Crystal & Space group & Functional & Formation energy from the elements [eV/atom] \\
\hline
tetragonal Fe3CoCu20Ge12 & P4/mmm & ML-r²SCAN & 0.09 \\
Zr5B6 & Cmmm & ML-PBEsol & -0.82 \\